Surrogate-model predictions

| Formula | Theory | Work of separation per unit area [J m⁻²] |
|---|---|---|
| C2/m TaAs2(20-1) on Fm-3m Rh2P(111) | surrogate r2SCAN+rVV10 | 2.25 |
| VNi3(001) (I4/mmm)/HfSi2(010) (Cmcm) interface | surrogate r2SCAN+rVV10 | 5.95 |